Surrogate-model predictions

ML-r2SCAN+rVV10 predicts that L21 Co₂FeAl(100) deposited on tetragonal YSi₂(001) has an ideal work of separation (W_sep) of 5.45 J/m^2. ML-r2SCAN+rVV10 predicts that tetragonal Na₂HgO₂(001) deposited on tetragonal CuGaTe₂(110) has an ideal work of separation (W_sep) of 0.23 J/m^2. ML-r2SCAN+rVV10 gives tetragonal Rb₂HgO₂(001) deposited on cubic BaS(100) an ideal work of separation (W_sep) of 0.25 J/m^2. ML-r2SCAN+rVV10 gives D03 Fe₃Si(111) deposited on cubic Ge(111) (remark: this method failed a lab check: work of separation) an ideal work of separation (W_sep) of 3.18 J/m^2. ML-r2SCAN+rVV10 predicts that CsCl-type PrCd(110) deposited on monoclinic Pt₃Si(101̄) has an ideal work of separation (W_sep) of 3.41 J/m^2. ML-r2SCAN+rVV10 gives Cmcm HfGe2(001) on Pnma BaCu2Se2(001) (remark: this method failed a lab check: work of separation) an ideal work of separation (W_sep) of 1.84 J/m^2. ML-r2SCAN+rVV10 gives P-6m2 TaN(10-10) on P-4m2 CdZnTe2(100) [zincblende (110)] (remark: this method failed a lab check: work of separation) an ideal work of separation (W_sep) of 0.35 J/m^2. ML-r2SCAN+rVV10 predicts that P63/mmc Tm(0001) on I4/mmm La2BiO2(101) has an ideal work of separation (W_sep) of 2.33 J/m^2. ML-r2SCAN+rVV10 predicts that orthorhombic SrSn(010) deposited on B2 ErMg(111) has an ideal work of separation (W_sep) of 1.26 J/m^2. ML-r2SCAN+rVV10 gives cubic Nb₃Pt(110) deposited on orthorhombic Na₂S₅(011) (remark: this method failed a lab check: work of separation) an ideal work of separation (W_sep) of 4.17 J/m^2. ML-r2SCAN+rVV10 predicts that tetragonal TiSb₂(112) deposited on orthorhombic Ca₂SnO₄(010) (remark: this method failed a lab check: work of separation) has an ideal work of separation (W_sep) of 2.07 J/m^2. ML-r2SCAN+rVV10 predicts that Pm-3m ZrIr3(111) on Fd-3m MgCu2(111) has an ideal work of separation (W_sep) of 4.02 J/m^2.